Estimates from a network trained on simulations for materials that may not exist.

At the ML-r2SCAN+rVV10 level, TiSi(110) grown on LaYO3(100) (remark: this method failed a lab check) shows a work of separation of 1.7 J/m².
At the ML-r2SCAN+rVV10 with HSE06 band edges level, CaGe2O5(10-1) deposited on c-BN(110) shows a valence offset (film less substrate) of -1.4 eV.
According to ML-r2SCAN+D3, gallium-antimony metallic glass (78 at.% Ga and 22 at.% Sb) (remark: a learned potential made the glass) has a formation energy of -0.3 eV/atom.
At the ML-HSE level, Co2TiO5 (space group P21, No. 4) shows an electronic permittivity of 6.7.
At the ML-HSE level, SrZn7Ge8Sb12P4 (space group C2, No. 5) shows an energy of formation of -0.1 eV/atom.
According to ML-r2SCAN with HSE06's shift, a-Si23.86Pb13.26Al0.76O62.12 (remark: a learned potential made the glass; this method failed a lab check) has a predicted Tauc gap of 4.3 eV.
At the ML-HSE06 with spin–orbit coupling level, the AlxGa1−xN (x = 0.4375)–Mg0.0625Cd0.25Zn0.6875O heterointerface, (0001) orientation, at the in-plane lattice constant of In0.0625Ga0.9375N (remark: this method failed a lab check) shows a hole barrier from the first layer into the second of -0.4 eV.
According to ML-r2SCAN+rVV10, a-Al21Ti15.8O63.2 (remark: a learned potential made the glass) has a Young's modulus of 145 GPa.
According to ML-HSE06 with spin–orbit coupling, the ZnxCd1−xSe (x = 0.5625)–Al0.5625Ga0.4375As0.25Sb0.75 heterointerface, (001) orientation, at the in-plane lattice constant of InAs (remark: this method failed a lab check) has an electron barrier from the first layer into the second of 0.8 eV.
According to ML-r²SCAN, YTa44B90 (space group C2/m, No. 12) has a predicted band gap of 0.0 eV.
According to ML-r²SCAN, a-Hf24.7Al8.7Zr1.4O65.2 (remark: a learned potential made the glass) has a static dielectric constant of 17.
At the ML-r²SCAN level, the ScZn12/Si(110) interface, with Hf segregation shows an interface energy of 0.6 J/m².
At the ML-r2SCAN+rVV10 with HSE06 band edges level, hexagonal CdS(10-10) deposited on Ag2O(100) shows a valence offset (film less substrate) of -0.5 eV.
According to ML-HSE, ZnHg7O8 (space group P3m1, No. 156) has an energy of formation of -0.3 eV/atom.
At the ML-r2SCAN+rVV10 with HSE06 band edges level, a rhodium dopant on a magnesium site (Rh_Mg) in MgHg3Se4 (space group P-43m, No. 215) (in the growth environment that most promotes this defect) (remark: further charges may be stable) shows a formation energy with Fermi level in mid gap of 0.8 eV.
According to ML-r²SCAN, a neutral Sr vacancy in SrV2O6 (space group Pbcn) (Sr-rich) has a defect formation energy of 10.8 eV.